Predictions of a model fitted to DFT for possibly hypothetical materials

K(110) coating on YVO4(100); ML-r2SCAN+rVV10 (remark: this method failed a lab check); interfacial work of separation: 0.73 J/m^2
Fm-3m ScSe(100) on Imma Zn2SnO4(010) [spinel (110)]; ML-r2SCAN+rVV10 with HSE06 band edges (remark: this method failed a lab check); electron barrier height: -0.15 eV